According to ML-DD-RSH-CAM, the point defect Mg_In in ordered CuInTe1.5S0.5 [C2, no. 5] (remark: further charges may be stable) has a transition level below conduction band (0/-1) of 1.0 eV.

According to ML-r²SCAN+rVV10 with HSE06 band edges, the point defect Co_Al in Al2Te3 [Cc, no. 9] (remark: further charges may be stable) has a transition level below conduction band (0/-1) of 1.9 eV.

According to ML-r²SCAN+rVV10 with HSE06 band edges, Co on Sn's site in Cu2MgSnTe4 [I-42m] (remark: further charges may be stable) has a transition level below conduction band (0/-1) of 0.8 eV.

According to ML-r²SCAN with HSE06 band edges, the point defect Fe_Mg in MgSiO3 [C2/c, no. 15] (remark: further charges may be stable) has a transition level below conduction band (0/-1) of 0.6 eV.

According to ML-r²SCAN with HSE06 band edges, the point defect In_Si in Ir3Si5 [P21/c, no. 14] (remark: further charges may be stable) has a transition level below conduction band (0/-1) of 1.5 eV.

According to ML-HSE06 hybrid DFT, the point defect Ba_La in Ba4LaAsS4 [I4/m, no. 87] (remark: further charges may be stable) has a transition level below conduction band (0/-1) of 1.2 eV.

At the ML-DD-RSH-CAM level, the point defect V_Sc in Bi2ScInO6 [R3, no. 146] (remark: further charges may be stable) shows a transition level below conduction band (0/-1) of 3.5 eV.

At the ML-DD-RSH-CAM level, Li on Mg's site in MgSnAsP [I212121] (remark: further charges may be stable) shows a transition level below conduction band (0/-1) of 1.7 eV.

According to ML-HSE06 hybrid DFT, Ge on Ga's site in BaGaSnH [P3m1] (remark: further charges may be stable) has a transition level below conduction band (0/-1) of 0.0 eV.

According to ML-DD-RSH-CAM, Sn on Sb's site in IrSb2 [P21/c] (remark: further charges may be stable) has a transition level below conduction band (0/-1) of 0.7 eV.

According to ML-r²SCAN+rVV10 with HSE06 band edges, the point defect Mo_Zr in ZrMo2O8 [P-31c, no. 163] (remark: further charges may be stable) has a transition level below conduction band (0/-1) of 1.1 eV.

At the ML-DD-RSH-CAM level, the point defect N_O in BaNdGaO4 [P212121, no. 19] (remark: further charges may be stable; 4f levels left out) shows a transition level below conduction band (0/-1) of 3.7 eV.

According to ML-r²SCAN+rVV10 with HSE06 band edges, the point defect Ni_In in luzonite-type In0.25Ga0.75As (remark: further charges may be stable) has a transition level below conduction band (0/-1) of 0.7 eV.

At the ML-HSE06 hybrid DFT level, the point defect C_P in MgCuP [Pnma, no. 62] (remark: further charges may be stable) shows a transition level below conduction band (0/-1) of 0.5 eV.

At the ML-HSE06 hybrid DFT level, Ni on O's site in Y2O2(O2) [C2/m] (remark: further charges may be stable) shows a transition level below conduction band (0/-1) of 2.6 eV.

At the ML-r²SCAN with HSE06 band edges level, the point defect V_P in ordered Mg0.5Zn0.5GeP2 [I-4, no. 82] (remark: further charges may be stable) shows a transition level below conduction band (0/-1) of 1.1 eV.